Neural-network predictions (not calculations):

At the ML-r2SCAN+rVV10 level, amorphous 52.1HfO2-38.5ZrO2-4.2Al2O3-5.2SiO2 (mol%) (remark: a learned potential made the glass) shows a formation energy of -3.6 eV/atom. According to ML-r2SCAN+rVV10 with HSE06 band edges, Y(0001) on MgGa2O4(001) (spinel structure) has an electron barrier of 0.5 eV. According to ML-r2SCAN+rVV10, CaHf4Se8 [No. 166] has a bulk modulus of 44 GPa. At the ML-DFT-r2SCAN level, GaN(10-10) with a ScIr overlayer shows an interface energy of 0.5 J/m². According to ML-r2SCAN+rVV10, a-Si0.5Ge0.28B0.22O1.494N0.264 (remark: a learned potential made the glass) has a formation energy of -2.2 eV/atom. At the ML-r2SCAN+D3 level, a-Ge42Ga11Se27Te20 (remark: a learned potential made the glass) shows an estimated gap without tail states of 1.3 eV. At the ML-r2SCAN+rVV10 level, RbBa2TaO5 [Immm] shows a shear modulus of 37 GPa. According to ML-DFT-r2SCAN, Hf7Nb5Ga2Sb2As4 [No. 64] has a plasma frequency of 2.4 eV. According to ML-DFT-HSE06, Na4RaN2 [No. 141] has an estimated band gap of 0.3 eV. According to ML-DFT-r2SCAN, Ba2In2Ge2As [No. 12] has a shear modulus of 19 GPa. At the ML-r2SCAN with HSE06's shift level, a-W10As3Se87 (remark: a learned potential made the glass; this method failed a lab check) shows an estimated Tauc gap of 1.4 eV. At the ML-DFT-r2SCAN level, amorphous Co64Nb13Ni18Mo5 (remark: a learned potential made the glass) shows a formation energy of 0.1 eV/atom. According to ML-DFT-r2SCAN, Sr4HfTiO8 [No. 65] has an electron effective mass of 1.0 electron masses. According to ML-DD-r2SCANH, SbOF3 [No. 136] has an estimated band gap of 7.1 eV. According to ML-DFT-r2SCAN, the PtSc2Si4 (114) surface [No. 71] has a work function of 4.3 eV. According to ML-DFT-r2SCAN, K solute in Ta at 450 K has a free energy of segregation to grain boundaries of -1.8 eV. According to ML-DFT-r2SCAN, the NaZnPO4 (11-3) surface [No. 14] has a surface energy of 0.6 J/m². At the ML-r2SCAN+rVV10 with HSE06 band edges level, P3121 GeO2(10-10) on F-43m LiZnN(110) shows a valence offset (film less substrate) of -3.2 eV. According to ML-DFT-HSE06, Mo4W2O9 [No. 206] has an electronic permittivity of 7.4. At the ML-r2SCAN on a learned potential's paths level, Al vacancy hopping in Al14Ga2Se3O21 [No. 1] (ion charge: 3, path: the easiest) shows a migration barrier of 1.8 eV. At the ML-r2SCAN with HSE06 band edges level, c-BN(001) with a ZrCr2 overlayer (remark: this method failed a lab check) shows an electron barrier of 3.4 eV. According to ML-DFT-r2SCAN, SrIn6Sn5 [No. 71] has a formation energy of -0.1 eV per atom. At the ML-DFT-HSE06 level, interstitial O in Ba2MgTeO6 [R-3m] (remark: further charges may be stable) shows a transition level above valence band (0/-1) of 2.9 eV. According to ML-r2SCAN+rVV10 with HSE06 band edges, the InPO4(112) (Cmcm)/CuBSe2(101) (I-42d) heterointerface has a valence offset (film less substrate) of -3.2 eV. At the ML-r2SCAN with HSE06's shift level, amorphous Co90Mg7Hf3 oxide (remark: a learned potential made the glass; this method failed a lab check) shows an estimated Tauc gap of 3.7 eV. At the ML model of a dielectric-dependent hybrid + spin-orbit coupling level, the junction between BaTiO3 and LaAl0.75Lu0.25O3, strained to SrHfO3 (001) (remark: this method failed a lab check) shows a hole barrier from the first layer into the second of 0.1 eV. At the ML-DFT-HSE06 level, RbCeHgSe3 [No. 63] shows an electronic permittivity of 5.2. According to ML-r2SCAN+rVV10, amorphous 47SiO2-28ZnO-25GeO2 (mol%) (remark: a learned potential made the glass) has a density of 3.3 g/cm³. According to ML-r2SCAN+rVV10, Cs2Rb5O2Cl3 [No. 17] has a hole mass of 4 m_e. According to ML-DFT-r2SCAN, Sc solute in Pt at 650 K has a free energy of segregation to grain boundaries of -0.1 eV. At the ML-r2SCAN with HSE06 band edges level, VIr on Ge(110) (remark: this method failed a lab check) shows an electron barrier of 0.6 eV. According to ML-DFT-HSE06, BaCu4F12 [No. 139] has an estimated band gap of 0.0 eV.